Task: estimate the ML-r2SCAN meta-GGA result for MnCuMg [No. 74].
Answer: plasma frequency 3.8 eV

Q: What does ML-r2SCAN meta-GGA give for LaAgTePd2 [P-3]?
A: The plasma frequency is 2.3 eV.